Values estimated by a neural network for known or invented materials

ML-DFT-r2SCAN run on tungsten molybdenum germanide W7Mo24Ge (Fm-3m, no. 225) finished: plasma frequency = 5.30 eV